* Ba₄Ra₆Zn₅Te₃Se₂O₃₀ [No. 1]: ML-r²SCAN elastic tensor component C66 41 GPa
* Li24Rb22Na2O12P4 [P-1]: ML-r²SCAN+rVV10 elastic tensor component C66 6 GPa
* Ca₄Zn₄N (calcium zinc nitride) [No. 139]: ML-r²SCAN elastic tensor component C66 23 GPa
* Sc3Y [Pmm2]: ML-r²SCAN elastic tensor component C66 32 GPa
* Mn₂OF₇ [No. 8]: ML-r²SCAN+U+rVV10 elastic tensor component C66 25 GPa
* Sr4Ga4SnSe12 [P-421c]: ML-r²SCAN+rVV10 and r²SCAN elastic tensor component C66 20 GPa
* Pd₇ZnP₂ (palladium zinc phosphide) [No. 139]: ML-r²SCAN elastic tensor component C66 78 GPa
* intermetallic MnMo [No. 17]: ML-r²SCAN elastic tensor component C66 82 GPa
* Ti2V2Rh [I4/mmm]: ML-r²SCAN elastic tensor component C66 71 GPa
* BaIr₂InSi (barium iridium indium silicide) [No. 129]: ML-r²SCAN elastic tensor component C66 59 GPa
* intermetallic Sr₂Pd₄GaSn₃ [No. 115]: ML-r²SCAN elastic tensor component C66 13 GPa
* Mg₄Sn₃Si (magnesium tin silicide) [No. 59]: ML-r²SCAN elastic tensor component C66 18 GPa
* Nd₂YAlC (neodymium yttrium aluminum carbide) [No. 123]: ML-r²SCAN elastic tensor component C66 51 GPa
* Yb₄AlBiO₉ (ytterbium aluminum bismuth oxide) [No. 2]: ML-r²SCAN elastic tensor component C66 70 GPa
* Cr2CuGeO8 [C2/m]: ML-r²SCAN+U elastic tensor component C66 59 GPa
* Li₄SnSeS₃ [No. 87]: ML-r²SCAN elastic tensor component C66 14 GPa
* Ba₂Ag₂HfO₅ (barium silver hafnium oxide) [No. 100]: ML-r²SCAN+rVV10 elastic tensor component C66 59 GPa
* intermetallic MnZr₂ [No. 139]: ML-r²SCAN elastic tensor component C66 26 GPa
* CrTi₄Se₈ (chromium titanium selenide) [No. 12]: ML-r²SCAN elastic tensor component C66 40 GPa
* intermetallic Sc₅Mg [No. 123]: ML-r²SCAN elastic tensor component C66 27 GPa
* Sr₂La₂Fe₄Si₅As₂ [No. 12]: ML-r²SCAN elastic tensor component C66 54 GPa
* AsPo₃ [No. 65]: ML-r²SCAN+rVV10 elastic tensor component C66 13 GPa
* intermetallic Ca₂Ru [No. 140]: ML-r²SCAN elastic tensor component C66 21 GPa
* AuRhSe4 [P2/m]: ML-r²SCAN elastic tensor component C66 36 GPa
* intermetallic YRhAl₃ [No. 107]: ML-r²SCAN elastic tensor component C66 41 GPa
* Co₂SiNi₆Pt₂ [No. 13]: ML-r²SCAN elastic tensor component C66 111 GPa
* PtPdSi₂ (platinum palladium silicide) [No. 26]: ML-r²SCAN elastic tensor component C66 90 GPa
* intermetallic Ta₅VRh₂ [No. 115]: ML-r²SCAN elastic tensor component C66 87 GPa
* intermetallic Au₃Pd₂Ga₉ [No. 71]: ML-r²SCAN elastic tensor component C66 31 GPa
* intermetallic Hg₂InGa [No. 122]: ML-r²SCAN+rVV10 elastic tensor component C66 10 GPa
* C₆H₃RbN₂O₆ [No. 2]: ML-r²SCAN+rVV10 elastic tensor component C66 7 GPa
* Li2Nb3O3 [Pmma]: ML-r²SCAN elastic tensor component C66 97 GPa